Output of a DFT surrogate (not first-principles results):

ML-r2SCAN with HSE06's shift run on amorphous 51.9SiO2–40ZnO–8.1P2O5 (mol%) (remark: a learned potential made the glass; this method failed a lab check) finished: estimated Tauc gap = 4.84 eV
ML-r2SCAN with HSE06's shift run on amorphous 75Al2O3–18La2O3–7Ta2O5 (mol%) (remark: a learned potential made the glass; this method failed a lab check) finished: estimated Tauc gap = 5.70 eV
ML-r2SCAN with HSE06's shift run on amorphous La51C40Al9 oxide (remark: a learned potential made the glass; this method failed a lab check) finished: estimated Tauc gap = 5.84 eV
ML-r2SCAN with HSE06's shift run on amorphous Al0.6Hf0.31Sc0.09O0.71N0.63 (remark: a learned potential made the glass; this method failed a lab check) finished: estimated Tauc gap = 3.88 eV
ML-r2SCAN with HSE06's shift run on amorphous 84.4SiO2–15.6In2O3 (mol%) (remark: a learned potential made the glass; this method failed a lab check) finished: estimated Tauc gap = 4.38 eV
ML-r2SCAN with HSE06's shift run on amorphous Al77Zn23 oxynitride with 71% N (remark: a learned potential made the glass; this method failed a lab check) finished: estimated Tauc gap = 3.39 eV
ML-r2SCAN with HSE06's shift run on amorphous 52.3SnO2–17.4In2O3–16.8Al2O3–13.4ZnO (mol%) (remark: a learned potential made the glass; this method failed a lab check) finished: estimated Tauc gap = 2.61 eV
ML-r2SCAN with HSE06's shift run on amorphous 33.1Y2O3–59.2SiO2–7.7B2O3 (mol%) (remark: a learned potential made the glass; this method failed a lab check) finished: estimated Tauc gap = 6.30 eV
ML-r2SCAN with HSE06's shift run on amorphous Hf0.76Lu0.24O0.752N0.752 (remark: a learned potential made the glass; this method failed a lab check) finished: estimated Tauc gap = 3.23 eV
ML-r2SCAN with HSE06's shift run on amorphous Ta74Ba15Si11 oxide (remark: a learned potential made the glass; this method failed a lab check) finished: estimated Tauc gap = 4.78 eV
ML-r2SCAN with HSE06's shift run on amorphous Si0.61Al0.39O1.29N0.343 (remark: a learned potential made the glass; this method failed a lab check) finished: estimated Tauc gap = 5.73 eV
ML-r2SCAN with HSE06's shift run on amorphous Mg52Al37Lu11 oxynitride with 35% N (remark: a learned potential made the glass; this method failed a lab check) finished: estimated Tauc gap = 3.60 eV
ML-r2SCAN with HSE06's shift run on amorphous 41.9Bi2O3–29.1Nb2O5–29.1SiO2 (mol%) (remark: a learned potential made the glass; this method failed a lab check) finished: estimated Tauc gap = 3.87 eV
ML-r2SCAN with HSE06's shift run on amorphous 65.2SiO2–26.1CaO–6Al2O3–2.7B2O3 (mol%) (remark: a learned potential made the glass; this method failed a lab check) finished: estimated Tauc gap = 6.72 eV
ML-r2SCAN with HSE06's shift run on amorphous 72GeO2–28SiO2 (mol%) (remark: a learned potential made the glass; this method failed a lab check) finished: estimated Tauc gap = 5.26 eV
ML-r2SCAN with HSE06's shift run on amorphous Sb30Se49Te17S4 (remark: a learned potential made the glass; this method failed a lab check) finished: estimated Tauc gap = 1.00 eV
ML-r2SCAN with HSE06's shift run on amorphous 88Sc2O3–12B2O3 (mol%) (remark: a learned potential made the glass; this method failed a lab check) finished: estimated Tauc gap = 5.45 eV
ML-r2SCAN with HSE06's shift run on amorphous 29Al2O3–42.6SiO2–28.4SrO (mol%) (remark: a learned potential made the glass; this method failed a lab check) finished: estimated Tauc gap = 6.03 eV
ML-r2SCAN with HSE06's shift run on amorphous Nb76Si24 oxynitride with 65% N (remark: a learned potential made the glass; this method failed a lab check) finished: estimated Tauc gap = 2.88 eV
ML-r2SCAN with HSE06's shift run on amorphous Al76Si12Lu12 oxide (remark: a learned potential made the glass; this method failed a lab check) finished: estimated Tauc gap = 5.81 eV
ML-r2SCAN with HSE06's shift run on amorphous 51.9Ta2O5–40.4Y2O3–7.7ZrO2 (mol%) (remark: a learned potential made the glass; this method failed a lab check) finished: estimated Tauc gap = 4.92 eV
ML-r2SCAN with HSE06's shift run on amorphous In34Si19S47 (remark: a learned potential made the glass; this method failed a lab check) finished: estimated Tauc gap = 1.13 eV
ML-r2SCAN with HSE06's shift run on amorphous Co38Ta37Nb16Hf9 oxide (remark: a learned potential made the glass; this method failed a lab check) finished: estimated Tauc gap = 4.32 eV
ML-r2SCAN with HSE06's shift run on amorphous Si0.78Te0.22O1.286N0.476 (remark: a learned potential made the glass; this method failed a lab check) finished: estimated Tauc gap = 3.68 eV
ML-r2SCAN with HSE06's shift run on amorphous Ge28Sn31Se41 (remark: a learned potential made the glass; this method failed a lab check) finished: estimated Tauc gap = 0.51 eV
ML-r2SCAN with HSE06's shift run on amorphous Hf51Y49 oxide (remark: a learned potential made the glass; this method failed a lab check) finished: estimated Tauc gap = 5.49 eV
ML-r2SCAN with HSE06's shift run on amorphous Ta0.49Al0.31La0.2O1.35N0.426 (remark: a learned potential made the glass; this method failed a lab check) finished: estimated Tauc gap = 3.85 eV
ML-r2SCAN with HSE06's shift run on amorphous 29.3Ta2O5–49.6ZrO2–21.1Nb2O5 (mol%) (remark: a learned potential made the glass; this method failed a lab check) finished: estimated Tauc gap = 4.43 eV
ML-r2SCAN with HSE06's shift run on amorphous Ge27Si51Se22 (remark: a learned potential made the glass; this method failed a lab check) finished: estimated Tauc gap = 1.07 eV
ML-r2SCAN with HSE06's shift run on amorphous 56HfO2–34.1SiO2–9.9La2O3 (mol%) (remark: a learned potential made the glass; this method failed a lab check) finished: estimated Tauc gap = 5.87 eV
ML-r2SCAN with HSE06's shift run on amorphous 62.1ZrO2–29.7Ta2O5–8.3La2O3 (mol%) (remark: a learned potential made the glass; this method failed a lab check) finished: estimated Tauc gap = 4.88 eV
ML-r2SCAN with HSE06's shift run on amorphous Si0.67Ca0.23Al0.1O0.738N0.655 (remark: a learned potential made the glass; this method failed a lab check) finished: estimated Tauc gap = 5.12 eV